Machine-learning estimates, not calculations

Crystal	Functional	Remark	Work of separation [J/m2]
Zr2Si(001) on top of LaTe(100)	ML-estimated r2SCAN+rVV10	-	1.78
Pnma BaCl2(001) on P-421m BaTe3(101)	ML-estimated r2SCAN+rVV10	-	0.51
Fm-3m MnS(100) on Pna21 MgSiN2(100)	ML-estimated r2SCAN+rVV10	-	1.16
TmIn3(110) on top of TbZn(100)	ML-estimated r2SCAN+rVV10	-	2.41
V3Sb(100) on top of TiN(100)	ML-estimated r2SCAN+rVV10	-	2.6
Fm-3m ScSb(100) on P63/mmc Ti(10-11)	ML-estimated r2SCAN+rVV10	-	2.64
P-3m1 Sb2Te(0001) on Fd-3m LuIr2(100)	ML-estimated r2SCAN+rVV10	-	2.23
W2C(010) on top of FePd(101)	ML-estimated r2SCAN+rVV10	-	3.95
WTe2(001) on top of RbBr(110)	ML-estimated r2SCAN+rVV10	this method failed a lab check: work of separation	0.21
PdTe(10-10) on top of PtGe(011)	ML-estimated r2SCAN+rVV10	-	1.55
NiAs(10-10) on top of TbNiSb(110)	ML-estimated r2SCAN+rVV10	this method failed a lab check: work of separation	1.8
Pnnm Pd2B(010) on R-3 La4Ti3O12(01-12)	ML-estimated r2SCAN+rVV10	this method failed a lab check: work of separation	1.32
BaZrO3(110) on top of cubic ZrO2(110)	ML-estimated r2SCAN+rVV10	-	1.73
CdCl2(0001) on top of La2SiO5(010)	ML-estimated r2SCAN+rVV10	-	0.37
F-43m CuI(111)A on P63mc CdSe(10-10)	ML-estimated r2SCAN+rVV10	-	0.48
PrOCl(001) on top of LiC(011)	ML-estimated r2SCAN+rVV10	-	0.22